Within an ML model of the study of a defect (r2SCAN+rVV10, against HSE06's band edges), lithium at the zinc position in ZnCd3Te4 (I-42m) (remark: further charges may be stable) is found to have a ΔH_f of the defect at E_F = E_VBM + E_g/2 in its most favorable growth limit of 0.1 eV. Within ML-r2SCAN+D3, amorphous Te42As18Se30S10 (remark: a learned potential made the glass) is found to have a predicted bandgap without tail states of 1.2 eV. calcium magnesium silicide (Pnma) was studied in ML-GW (G0W0 from HSE06), where its predicted E_g equals 0.5 eV. Ag2KTe2 (I4/mmm) was studied in ML-r2SCAN+rVV10, where its formation energy per atom equals -0.5 eV per atom.